# Output of a DFT surrogate for known or invented materials

[ML-DFT (r2SCAN)] BaAl7Zn5NiSn [P-4m2]: formation energy per atom = -0.20 eV atom⁻¹
[ML-r2SCAN+D3] amorphous Se₄₃Ge₂₄Sb₁₇As₁₆ (remark: a learned potential made the glass): formation energy = -0.07 eV atom⁻¹
[ML-r2SCAN with HSE06 band edges] In₂Na₃P₃N₁₀ [Pca2₁], V_N center, in the growth limit that most favours this defect (remark: further charges may be stable): formation energy with the Fermi level at midgap = 1.33 eV
[ML-r2SCAN+rVV10] Th₂CO (01-18) [R-3m]: work function φ = 2.40 eV